Estimates, from a fitted model

The ML-estimated elastic constant C44 of KCsCl2, for what it's worth, is 5.3 gigapascals.